All results below come from a machine-learned surrogate that estimates what the named method would give; none is a calculation or measurement. Some random noise has been added.

Note that the surrogate HSE06 binding energy (separated minus paired, all defects neutral) for a defect pair in Si (Fd-3m) with the Pt interstitial next to a single Ca atom replacing Si is 3.10 eV.
Property: interfacial work of separation; system: Au(001) on CuAl2-type Ta2B(101) with a sheet density of 5.4e14 S atoms per cm² between them (remark: this method has passed no lab check, and failed one on pairs that react); surrogate r2SCAN+rVV10 value: 1.0 J/m².
For Hf at an interstitial site with substitutional Mn on the Ge site as its nearest neighbour in SiGe (remark: all defects neutral), the surrogate HSE06 defect-pair binding energy is 2.68 eV.
In the surrogate HSE06 description of a complex of a single Cl interstitial and a single Ga atom replacing Be at nearest-neighbour separation in wurtzite BeO (remark: all defects neutral), the pair binding energy is 5.38 eV.
For Au at a site normally held by Si as a nearest neighbour of a single Ru atom replacing Ge in SiGe (F-43m), the surrogate HSE06 defect-pair binding energy (all species neutral, positive for attraction) is 0.5 eV.
Our surrogate r2SCAN estimate of the dopant segregation energy for a substitutional As atom at the Ge(001) face beneath a layer of Ti5Si3 (remark: an idealized interface) is -1.8 eV.
The surrogate r2SCAN functional places the best-site segregation energy (interface minus semiconductor interior) for a single Mn interstitial at the junction of RhSn2 (relaxed from COD 1523795) and Si(111) (remark: an idealized interface) at -1.1 eV.
[surrogate HSE06] The incremental binding energy (separate cluster and interstitial minus the combined complex, all neutral) for Si (Fd-3m) containing one Zr atom in an interstitial position attached to a complex of one vacancy and one Be on adjoining lattice sites is 3.75 eV.
